Approximate values from a learned model for materials that may not exist (not simulated directly):

compound	symmetry	case	functional	remark	result
NiAl (110)/single-layer PtSe2 junction	-	-	ML-r2SCAN+rVV10 with HSE06 band edges	this method failed a lab check	φ_Bn 1.02 eV
InAlP2 (001) contacted by Sm	-	-	ML-r2SCAN with HSE06 band edges	this method failed a lab check; 4f levels left out	φ_Bn 0.70 eV
CoFeGaSnGe	Pmmn, orthorhombic	-	ML-DFT-r2SCAN	-	modulus of elasticity in shear 62 GPa
MnAl3Ge	F-43m, cubic	(100) slab	an ML model of the study of adsorption in HSE06+D4 (starting from r2SCAN's structures)	-	adsorption energy ΔE_O calculated with HSE06+D4 -1.66 eV
Ba3GeAs	P1, triclinic	-	ML-DFT-PBEsol	-	resistivity ρ at 300 K 214 μΩ-cm
Ti3Se4I2	C2/m	-	ML-DFT-PBEsol	-	predicted VBM–CBM gap 0.00 eV
Si (111) contacted by YRh, with segregated Zn	-	-	ML-r2SCAN with HSE06 band edges	this method failed a lab check	φ_Bn 0.40 eV
La4CoMg	C2/m, monoclinic	-	ML-DFT-r2SCAN	-	heat of formation -0.01 eV atom⁻¹
YMgGaNiO5	C2/m	interstitial Mg	ML-r2SCAN with HSE06 band edges	further charges may be stable	(0/1−) acceptor level above the valence band 3.84 eV
amorphous Ge23P4Se66S7	-	-	ML-r2SCAN+rVV10	a learned potential made the glass	Young's modulus of elasticity 13.3 GPa
Ge9Ir6Se10S2	R-3, rhombohedral	-	ML-r2SCAN+rVV10	-	bulk modulus K 119 GPa
SrLaMgTaO6	P21	-	ML-DFT-HSE06	-	predicted VBM–CBM gap 5.90 eV